Surrogate-model predictions

When the YGe(010)/Sc2Se3(001) interface is calculated with ML-estimated r²SCAN+rVV10 (remark: this method failed a lab check: work of separation), the ideal work of separation is 1.23 J m⁻².
When the HoTe(100)/CoSn(10-10) interface is calculated with ML-estimated r²SCAN+rVV10, the ideal work of separation is 1.77 J m⁻².
We ran ML-estimated r²SCAN+rVV10 on Fm-3m LaH2(111) on Pm-3m HoRh(100) and found that its ideal work of separation is 2.67 J m⁻².
We ran ML-estimated r²SCAN+rVV10 on the LiCl(100)/InF3(10-11) interface and found that its ideal work of separation is 0.63 J m⁻².